These calculated values have been blurred a little, so none is exact

With approximate DFT (r2SCAN), we obtain for Ti interstitial migration in zinc-blende GaSb (+1 charge state, unpaired electrons: 3) (remark: The search reached its limit of time before it had tried every likely hop, so a lower path is likelier than usual) a migration barrier (in all three dimensions) of 1.52 eV.
With approximate hybrid DFT (HSE06), we obtain for Y_{Hf}–Al_{Hf} in monoclinic HfZrO₄ in Pc (atomically ordered alloy) (remark: the host may rearrange around Al_Hf–Y_Hf(0)) a binding energy (positive if they attract) (between neutral defects) of 1.03 eV.
Calculations on Gaᵢ in monoclinic Ga₂O₃ with approximate hybrid DFT (HSE06) yield a transition level above valence band (+3/+1) of 3.32 eV.
With approximate DFT (r2SCAN), we obtain for O migration by the vacancy mechanism in GaN in P63mc (wurtzite, on N's site, paired with a vacancy of N, charge +2) (remark: The guest and the vacancy have formal charges of one sign, so they may repel, and be kept together only by the definition) a migration barrier (within the (0 0 1) plane) of 4.51 eV.
Calculations on F on O's site next to a vacancy of La in rhombohedral LaAlO3 in R-3c with approximate hybrid DFT (HSE06) yield a transition level above valence band (+1/0) of 0.17 eV.
Calculations on vacancy-mediated Sc diffusion on the Hf sublattice in monoclinic HfO₂ (-5 charge state) with approximate hybrid DFT (HSE06) (remark: The guest and the vacancy have formal charges of one sign, so they may repel, and be kept together only by the definition) yield a migration barrier (along [0 0 1]) of 2.57 eV.
With approximate hybrid DFT (HSE06), we obtain for N_{O}–F_{O} in θ-Al₂O₃ in C2/m a transition level above valence band (0/-2) of 6.81 eV.
With approximate hybrid DFT (HSE06), we obtain for V_{Ge}–Al_{Ge} in α-Ge (remark: Al_Ge–v_Ge(-2) may not be converged) a binding energy (positive if they attract) (Al_Ge(-1) + v_Ge(-1) → Al_Ge–v_Ge(-2)) of 0.87 eV.
With approximate hybrid DFT (HSE06), we obtain for Niᵢ–Sn_{Si} in diamond cubic Si (remark: Sn_Si–Ni_i(0) is lower with its parts further apart) a transition level above valence band (+1/0) of 0.1 eV.
Calculations on Si_{C}–F_{C} in 4H-SiC with approximate hybrid DFT (HSE06) yield a binding energy (positive if they attract) (F_C(-1) + Si_C(0) → F_C–Si_C(-1)) of 1.83 eV.
With approximate hybrid DFT (HSE06), we obtain for F_{O}–Al_{Zn} in wurtzite ZnO a binding energy (positive if they attract) (Al_Zn(+1) + F_O(+1) → Al_Zn–F_O(+2)) of -0.91 eV.
Calculations on O_{N} in hexagonal BN with approximate hybrid DFT (HSE06) yield a transition level below conduction band (+1/0) of 0.43 eV.